Estimates for ideal, clean interfaces

Crystal, Method, Remark, Ideal work of separation [J m⁻²]
Sr(001) on Ti-ended CaTiO3(010) (orthorhombic perovskite structure), surrogate r²SCAN+rVV10, this method failed a lab check: a work of adhesion's change between two substrates, 1.73
P4/mbm Mo3B2(100) on P21/m Pt6Si5(001), surrogate r²SCAN+rVV10, -, 3.98
film of hexagonal Ta₄AlC₃(0001) on orthorhombic BaCO₃(100), surrogate r²SCAN+rVV10, this method failed a lab check: work of separation, 1.24
Hf(0001) on top of RhSi(001), surrogate r²SCAN+rVV10, "this method has passed no lab check, and failed one on pairs that react", 4.03
I-4 Zr3Te(110) on R-3m B13C2(01-12), surrogate r²SCAN+rVV10, -, 5.11
film of tetragonal InBi(001) on hexagonal VP(101̄0), surrogate r²SCAN+rVV10, -, 0.88
film of cubic TbHg(110) on rhombohedral Sb₂TeSe₂(0001), surrogate r²SCAN+rVV10, this method failed a lab check: work of separation, 1.56
film of monoclinic Ta₂O₅(100) on trigonal SrSb₂O₆(101̄1), surrogate r²SCAN+rVV10, -, 1.31